These calculated values have been blurred a little, so none is exact.

In approximate DFT-HSE06, the binding energy Eb (positive means attraction) for (Zn_Ga-Va_As)•• formed from Zn_Ga′ + Va_As• + 2 h⁺ associated with the Va_As–Zn_Ga complex in CuAu-I ordered In0.5Ga0.5As (P-4m2, atomically ordered alloy) is about 0.95 eV.
The approximate DFT-HSE06 (−2/−4) charge transition level above the VBM for Mg on Hf's site next to a vacancy of O in HfO2 (Pca21) is about 5.09 eV.
The metastable (−1/−2) charge transition level above the VBM obtained with approximate DFT-HSE06 for the Cl_O–C_Al complex in corundum (aluminum oxide) (remark: C_Al–Cl_O(-2) can rearrange into a lower defect; C_Al–Cl_O(-2) has rearranged away from the named sites; C_Al–Cl_O can rearrange into a lower defect) is about 5.12 eV.
Approximate DFT-r2SCAN | the Si_Ga–Cl_O complex in monoclinic gallium(III) oxide | lowest total energy found for defects 4.49 Å apart minus that of the nearest pair in the +2 charge state | about -0.91 eV
This section concerns nitrogen substituted for arsenic at the interface of In0.5Al0.5As grown on In0.5Ga0.5As(001) (1.44 × 10¹⁴ atoms per square centimeter), whose change in the band discontinuities ΔEv and ΔEc (In0.5Al0.5As minus In0.5Ga0.5As) in approximate DFT-HSE06 is 0.0 eV.
Here the band offset VBM(SnS) − VBM(CaI2) for the CaI2/SnS vdW heterojunction (remark: this method failed a lab check: barrier for holes) is given by approximate r²SCAN+rVV10 with HSE06 band edges as 1.64 eV.
Approximate DFT-r2SCAN | the Zr_Al–Sc_Al complex in aluminum nitride (AlN) | lowest total energy found for defects 4.37 Å apart minus that of the nearest pair in the +1 charge state | -0.2 eV
At the approximate DFT-r2SCAN level, the E(impurity at interface) − E(impurity in bulk Ge) for Te_Ge or Te_Si at the Si0.5Ge0.5/Ge(001) heterointerface (0.78 × 10¹⁴ atoms per square centimeter) (remark: the alloy is an ordered stand-in) is -0.1 eV.
The (+2/+1) charge transition level above the VBM that approximate PBE0 assigns to the O_i–Sn_In complex in bixbyite indium(III) oxide is about 0.8 eV.
The band offset CBM(MgNb2O6) − CBM(LaFeO3) that approximate r²SCAN+rVV10 with HSE06 band edges assigns to Pbcn MgNb2O6(100) on Pnma LaFeO3(110) is 1.12 eV.
For the Si_Y–N_O complex in cubic yttria, the metastable (0/−1) charge transition level below the CBM expected from approximate DFT-HSE06 is 0.57 eV.
In this work, the electron Schottky barrier shift ΔφBn for the C dopant occupying Si site 2 in layer 4 of an amorphous Ti0.62(Si,Ge)0.38 contact to Si0.5Ge0.5 (2 Ge and 2 Si nearest neighbors, sample 1) at the approximate HSE06+SOC (Ansatz) level is about 0.25 eV.
For the Si1−xGex (x = 0.6875)/Si heterojunction (substrate: Si0.9375Ge0.0625(110)), the approximate HSE06+SOC band offset CBM(Si) − CBM(Si0.3125Ge0.6875) is -0.15 eV.
When Pnma SnSe(100) on R-3m BaNiF6(11-20) is treated with approximate r²SCAN+rVV10 with HSE06 band edges, the band offset CBM(SnSe) − CBM(BaNiF6) is about 0.5 eV.
